formula; space group; method; maximum longitudinal piezoelectric stress coefficient [C/m2]
Ca4TlO(BO3)3; Cm; ML-r²SCAN; 0.91
O₂P₂Sr₅; Ima2; ML-r2SCAN+rVV10 and r2SCAN; 0.73
Hf2Ni2ScBi; I-42d; ML-r²SCAN; 0.15
ordered ZnTe₀.₂₅Se₀.₇₅; R3m; ML-r2SCAN+rVV10 and r2SCAN; 0.06
AsMgPSn; Cc; ML-r²SCAN; 0.13
Al₅As₃Se₃; Pmm2; ML-r²SCAN; 0.17
Zn4P6O12Te; I-43m; ML-r²SCAN; 0.21
ClO₄Rb; F-43m; ML-r²SCAN; 0.08